Output of a DFT surrogate for materials that may not exist

cubic KMgCl₃
functional: ML-r²SCANh
remark: without LO-TO splitting
top zone-centre optical mode: 282 cm^-1

Al0.375Ga0.625Sb/In0.0625Al0.625Ga0.3125Sb on In0.125Al0.875Sb(001)
functional: ML-HSE06+SOC
remark: this method failed a lab check
VBM of the first layer relative to the second layer: 0.14 eV

MoSc gate on Al₂O₃
functional: ML-DFT-r2SCAN
remark: a learned potential made the glass
work of separation with slabs frozen at the interface geometry: 3.77 J/m^2

NiNb₂S₆ (space group P1̄)
functional: ML-DFT-HSE06
predicted bandgap energy: 0.44 eV

Zr2CuTeS3 (space group R3m)
functional: ML-DFT-r2SCAN
modulus of rigidity: 27.3 GPa

GaN/Sc₀.₇La₀.₃O₀.₉₁N₀.₃₉ interface
functional: ML-r²SCAN with hybrid band edges
remark: a learned potential made the glass; this method failed a lab check
CBO (insulator minus the semiconductor): 1.09 eV

Ti₅Sn₃/Si(001) Schottky junction
functional: ML-r²SCAN with HSE06 band edges
remark: this method failed a lab check
barrier height ΦBn: 0.34 eV

MgInAlSe₄ (space group I4̄), 300 K
functional: ML-r²SCAN+rVV10
monoisotopic lattice thermal conductivity: 5.7 W m-1 K-1

Th₂HfO₆ (space group P2/c)
functional: ML-DFT-r2SCAN
modulus of rigidity: 82 GPa

C₂₂H₃₆CoS₆O₁₂ (space group P1̄)
functional: ML-r²SCAN+rVV10
predicted bandgap energy: 1.39 eV

K₃Ta₃Mo₂As₃ClO₂₂ (space group P6₃/mmc)
functional: ML-DFT-HSE06
electronic part of the relative permittivity (εel): 3.21

C4H10I3NOPb (space group P212121)
functional: ML-r²SCAN+rVV10
predicted bandgap energy: 3.13 eV